Estimates, from a fitted model

# ML-estimated band gap [eV]; ML-estimated incompressibility [gigapascals]; ML-estimated atomic volume [Å³]
Cd<sub>0.87</sub>Ga<sub>0.13</sub>O | 2.53, 142, 13.3
Zn<sub>0.365</sub>Ga<sub>0.453</sub>S<sub>0.03</sub>O<sub>0.97</sub> | 3.98, 152, 11.9
Na<sub>0.9</sub>Ag<sub>0.1</sub>NbO<sub>2</sub>F | 1.88, 98, 12.8
CrRb2S4 [Pnma] | 1.64, 16.4, 29
K<sub>2</sub>Ti<sub>3</sub>O<sub>7</sub> | 3.37, 98, 13.7
Tl<sub>1.0387</sub>Ag<sub>0.1833</sub>In<sub>5.187</sub>S<sub>7.591</sub> | 1.94, 47.4, 23
Sr<sub>2</sub>GdHoS<sub>5</sub> | 2.71, 62, 25
SrNaBO<sub>3</sub> | 5.80, 73, 12.4
Pr<sub>2.91</sub>Eu<sub>0.09</sub>TaO<sub>7</sub> | 4.13, 133, 14.5
PdS<sub>1.7</sub>Se<sub>0.3</sub> | 0.81, 40.1, 19.6
Cd<sub>4</sub>PdO<sub>6</sub> | 1.71, 147, 12.7
Yb<sub>2</sub>Lu<sub>2</sub>Fe<sub>4</sub>SiO<sub>14</sub> | 2.51, 169, 11.4
Eu<sub>0.95</sub>V<sub>0.05</sub>Cu<sub>2</sub>SiS<sub>4</sub> | 2.36, 68, 19.8
AsS<sub>0.95</sub>Se<sub>0.05</sub>I | 1.95, 15.3, 29
Cs<sub>2</sub>RbBiCl<sub>6</sub> | 3.34, 15.4, 36
Sr<sub>8.007</sub>Si<sub>0.2043</sub>Ge<sub>1.8387</sub>Bi<sub>7.949</sub>Se<sub>24</sub> | 0.75, 40.6, 28
Tm<sub>0.25</sub>Yb<sub>0.75</sub>Se | 0.93, 63, 25
Cu<sub>2</sub>ZnSn<sub>0.24</sub>Ge<sub>0.76</sub>S<sub>4</sub> | 1.96, 81, 19.0
CsAuCl<sub>4</sub> | 2.43, 12.1, 31
MoSe2Cl2 | 1.70, 19.2, 26
Ga<sub>0.89</sub>In<sub>0.11</sub>N | 2.89, 185, 11.9
Eu2Gd2Al2S7O26 | 3.58, 59, 13.1
As<sub>2</sub>Se<sub>0.1</sub>O<sub>2.9</sub> | 3.50, 21.7, 16.0
In<sub>1.9</sub>Ga<sub>0.1</sub>S<sub>3</sub> | 2.24, 56, 23